Estimates for ideal, clean interfaces

When tetragonal Cu2CdSiTe4 (001) with a cubic magnesium selenide (100) overlayer is calculated with surrogate r2SCAN+rVV10, the work of separation is 0.37 J/m².